Properties predicted by machine learning for real and hypothetical materials (not simulated directly):

When TiPtGa (P-62m) is calculated with ML-r2SCAN, the interband contribution to ε2 at 5 eV is 10.7.